Calculated results with some random noise added

[approximate HSE06] alpha-quartz SiO2 (P3221), one N atom in place of a host O atom and an extra H atom between lattice sites on neighbouring sites: neutral-state association energy = 5.69 eV
[approximate HSE06] m-HfO2, F substituting for O adjacent to the Zr_Hf substitutional defect: transition level for +1/0 relative to the VBM = 5.01 eV
[approximate HSE06] hexagonal GaN, manganese on the gallium site next to phosphorus at a nitrogen site: binding energy, neutral complex from neutral partners = 0.93 eV
[approximate HSE06] YF3 (Pnma), He on interstitial sites carrying total charge 0, orthorhombic: migration barrier (along [0 1 0]) = 0.73 eV
[approximate HSE06] zinc-blende GaAs (F-43m), complex of the Cu-on-Ga substitution and In occupying one Ga site at nearest-neighbour separation: binding energy evaluated at the conduction band's bottom = -0.11 eV
[approximate HSE06] 4H-SiC (P63mc), P-on-Si substitution and a single N atom replacing C on neighbouring sites: binding energy (positive if they attract) (N_C(+1) + P_Si(+1) → N_C–P_Si(+2)) = -1.16 eV
[approximate HSE06] β-Ga2O3, 1NN complex of a single Si atom replacing Ga with Ca at a site normally held by Ga: transition level above valence band (+1/0) = 0.63 eV
[approximate HSE06] β-Si3N4, substitutional P on the Si site in the first coordination shell of the P_Si substitutional defect: binding energy (positive if they attract) (P_Si(+1) + P_Si(+1) → P_Si–P_Si(+2)) = -0.73 eV
[approximate HSE06] BN (F-43m), O substituting for N paired with interstitial H: binding energy (attraction positive) for O_N(+1) + H_i(-1) → O_N–H_i(0) = 2.22 eV
[approximate r2SCAN] GeO2 (P3121), mobile interstitial Br [+1], α-quartz: migration barrier (along [0 0 1]) = 0.8 eV
[approximate HSE06] HfZrO4 (Pc), platinum migration by the interstitial mechanism, ordered ferroelectric, charge 0: migration enthalpy (along [1 0 0]) = 0.49 eV
[approximate HSE06] diamond-cubic Ge (Fd-3m), C on Ge's site next to a vacancy of Ge: binding energy (positive if they attract) (Fermi level at the conduction band's bottom) = -0.07 eV
[approximate HSE06] θ-Al2O3, substitutional N on the O site directly beside the Ga_Al substitutional defect: association energy for Ga_Al(0) + N_O(+3) → Ga_Al–N_O(+3) = -0.94 eV
[approximate HSE06] zircon, ZrSiO4, substitutional La on the Zr sublattice paired with an O vacancy: binding energy associated with La_Zr(-1) + v_O(0) → La_Zr–v_O(-1) = 0.36 eV
[approximate HSE06] zinc-blende SiGe (F-43m), Ge vacancy directly beside the B-on-Ge substitution, an ordered alloy (remark: B_Ge–v_Ge(-1) can rearrange into a lower defect; B_Ge–v_Ge(-2) can rearrange into a lower defect): ε(-1/-2) − E_V = 0.46 eV
[approximate r2SCAN] monoclinic ZrO2, substitutional F on the O sublattice diffusing with a O vacancy in the +3 charge state (remark: The guest and the vacancy have formal charges of one sign, so they may repel, and be kept together only by the definition): kinetic barrier to long-range diffusion (within the (1 0 0) plane) = 1.49 eV
[approximate r2SCAN] fcc Ir, Ti(Ir) diffusing via V(Ir): migration energy (in all three dimensions) = 2.1 eV
[approximate r2SCAN] Cu, Co_Cu–V_Cu pair, fcc: migration barrier (in all three dimensions) = 0.83 eV
[approximate HSE06] Si2N2O (Cmc21), N vacancy (remark: v_N can rearrange into a lower defect): ε(-1/-2) above the valence band maximum = 5.85 eV
[approximate HSE06] MgO (Fm-3m), Al_Mg-H_i complex: complex binding energy for total charge 0 = 0.75 eV
[approximate HSE06] ZnTe (F-43m), N_Te-H_i complex: binding energy evaluated at mid-gap = 1.91 eV
[approximate HSE06] hafnon (HfSiO4), nearest-neighbour pair of a vacancy left by a missing O atom and the Si vacancy (remark: the host may rearrange around v_O–v_Si(-4); v_O–v_Si(-4) may not be converged; v_O–v_Si can rearrange into a lower defect): ε(-3/-4) referenced to the valence band edge = 6.68 eV
[approximate HSE06] bulk 2H-WS2, interstitial H atom and a single Cl atom replacing S on neighbouring sites: energy of the 0/-1 transition above the valence band top = 0.73 eV
[approximate HSE06] cubic Y2O3, Al on Y's site next to Ge on Y's site: complex binding energy, Al_Y(+1) + Ge_Y(+1) → Al_Y–Ge_Y(+2) = 0.69 eV